Machine-learning estimates for known or invented materials (not simulated directly).

With ML-r2SCAN, we obtain for CaLa2Zn2 in P4/mbm a plasma frequency of 2.47 eV.
Calculations on N$_{O}$ in Li$_4$O$_5$U in I4/m (in the growth limit that most favours this defect) with ML-r2SCAN with HSE06 band edges (remark: further charges may be stable) yield a formation energy with Fermi level in mid gap of 3.06 eV.
Calculations on an isolated Mg solute atom in V in P6$_3$/mmc with ML-r2SCAN yield a heat of solution from its element of 1.32 eV.
With ML-r2SCAN with hybrid band edges, we obtain for the a-Al$_{0.7}$Zn$_{0.3}$O$_{1.35}$/4H-SiC interface (remark: a learned potential made the glass; this method failed a lab check) an electron barrier of 0.07 eV.
Calculations on SrNi6GeMoP2 in Pmmm with ML-r2SCAN yield a shear modulus of 61 GPa.
Calculations on LiO$_6$Ta$_2$ in C2/m with ML-r2SCAN yield a hole mass of 3.14 m_e.
Calculations on the (001) surface of Ca3BaRuO6 in C2/c (from the bulk band edges) with ML-HSE06 yield an ionization potential of 3.26 eV.
With ML-r2SCAN, we obtain for Ca2PtGe in P21/m a resistivity at 300 K of 57 μΩ cm.
Calculations on the (010) surface of Ge4Te2SeS in Pmc21 (from the bulk band edges) with ML-r2SCAN+rVV10 yield an ionization potential of 4.50 eV.
With ML-RPBE, we obtain for the (0001) face of B$_4$SbTi$_3$ in P$\bar{6}$m2 an adsorption energy of H by RPBE of -0.67 eV.
With ML-HSE06, we obtain for glassy gallium-arsenic-tellurium (27 at.% Ga, 7 at.% As and 66 at.% Te) (remark: a learned potential made the glass) an estimated gap without tail states of 1.43 eV.
With ML-r2SCAN+rVV10, we obtain for a tetragonal TiAl$_3$(112)/tetragonal Ba$_2$HfS$_4$(001) stack (remark: this method failed a lab check) a work of separation of 0.93 J/m².
Calculations on Cu2Al2TeS3 in C2 with ML-r2SCAN+rVV10 yield a mean lattice thermal conductivity with one isotope of each element at 300 K by the Boltzmann equation in r2SCAN of 5.6 W/(m K).
Calculations on LiNa$_2$P in P6$_3$/mmc with ML-r2SCAN yield a static dielectric constant of 12.4.
Calculations on F$_5$NSr$_4$ in Immm with ML-DD-r2SCANH with spin-orbit coupling yield an estimated band gap of 4.18 eV.
With ML-HSE06 + SOC, we obtain for Al0.6875Ga0.3125N/Mg0.375Zn0.625O on GaN(0001) (remark: this method failed a lab check) an electron barrier from the first layer into the second of -0.71 eV.
Calculations on AgCoO$_8$SSe in Cc with ML-r2SCAN+U yield a hole mass of 6.6 m_e.
With ML-r2SCAN+rVV10, we obtain for a cubic ZnS(100)/tetragonal PrOBr(001) stack (remark: this method failed a lab check) a work of separation of 0.42 J/m².
With ML-HSE06 + SOC, we obtain for the Zn$_x$Cd$_{1-x}$Se (x = 0.25)/Ge heterojunction, (001) orientation, at the in-plane lattice constant of Zn$_{0.25}$Cd$_{0.75}$Se (remark: this method failed a lab check) a hole barrier from the first layer into the second of -1.45 eV.
Calculations on glassy Si$_{17.2}$Sr$_{16.8}$Ti$_8$O$_{40.1}$N$_{18}$ with an ML model of a learned potential yield a density of 3.70 g/cm³.
Calculations on Ba$_3$P$_4$Sc$_2$ in P31m with ML-r2SCANh yield an electronic permittivity of 7.28.
With an ML model of a dielectric-dependent hybrid + SOC, we obtain for the β-Al$_{1.5}$In$_{0.25}$Ga$_{0.25}$O$_3$/β-Al$_{0.25}$In$_{0.25}$Ga$_{1.5}$O$_3$ heterojunction, ($\bar{2}$01) orientation, at the in-plane lattice constant of β-Al$_{0.5}$Ga$_{1.5}$O$_3$ (remark: this method failed a lab check) a hole barrier from the first layer into the second of -0.31 eV.
With ML-r2SCAN+rVV10, we obtain for neutral v$_{Mg}$ in Mg$_8$Sc in I4/mmm (Mg-rich regime) a formation energy of 0.79 eV.
Calculations on Ce(001) on CaF2(111) (fluorite structure) with ML-r2SCAN+rVV10 with HSE06 band edges yield an electron barrier of 2.11 eV.